Crystal, Symmetry, Method, Result
Li₂Gd₂Ni₃W₂O₁₃, P2₁/c, "ML-r²SCAN, averaged at 300 K, over all directions", ⟨m_h*⟩ 6.2 m_0
"R-3 CaPdF6(12-32) on P63/mmc WSe2(0001), fit 2", -, ML-r²SCAN+rVV10 with HSE06 band edges, hole barrier from the film into the substrate -3.70 eV